amorphous Sn43Al35Se22 oxide / ML-r²SCAN+rVV10 (remark: a learned potential made the glass) / ΔE<sub>form</sub>: -2.10 eV per atom
a-Ta–Co–P (30 at.% Ta, 12 at.% Co and 58 at.% P) / ML-r2SCAN meta-GGA (remark: a learned potential made the glass) / ΔE<sub>form</sub>: -0.47 eV per atom
amorphous Ge81Al19 oxide / ML-r²SCAN+rVV10 (remark: a learned potential made the glass) / ΔE<sub>form</sub>: -1.95 eV per atom
a-TiAlYO<sub>x</sub> (Ti:Al:Y = 59:23:18) / ML-r²SCAN+rVV10 (remark: a learned potential made the glass) / ΔE<sub>form</sub>: -3.41 eV per atom
a-Pt–Zr–B (46 at.% Pt, 35 at.% Zr and 19 at.% B) / ML-r2SCAN meta-GGA (remark: a learned potential made the glass) / ΔE<sub>form</sub>: -0.82 eV per atom
a-Ga–Ge–Si–Te (7 at.% Ga, 28 at.% Ge, 17 at.% Si and 48 at.% Te) / ML-r²SCAN+rVV10 (remark: a learned potential made the glass) / ΔE<sub>form</sub>: 0.02 eV per atom
amorphous Hf38Al36Y26 oxide / ML-r²SCAN+rVV10 (remark: a learned potential made the glass) / ΔE<sub>form</sub>: -3.61 eV per atom
a-Mg–C–N (91 at.% Mg, 7 at.% C and 2 at.% N, mass density 2.651 g cm⁻³) / ML-r²SCAN+rVV10 (remark: a learned potential made the glass) / ΔE<sub>form</sub>: 0.21 eV per atom
a-TeSnGaO<sub>x</sub> (Te:Sn:Ga = 63:28:9) / ML-r²SCAN+rVV10 (remark: a learned potential made the glass) / ΔE<sub>form</sub>: -1.37 eV per atom
amorphous Zr18S64Se18 / ML-r²SCAN+rVV10 (remark: a learned potential made the glass) / ΔE<sub>form</sub>: -0.58 eV per atom
amorphous La64Ta36 oxide / ML-r²SCAN+rVV10 (remark: a learned potential made the glass) / ΔE<sub>form</sub>: -3.55 eV per atom
a-GaSnZnO<sub>x</sub> (Ga:Sn:Zn = 55:33:12) / ML-r²SCAN+rVV10 (remark: a learned potential made the glass) / ΔE<sub>form</sub>: -1.86 eV per atom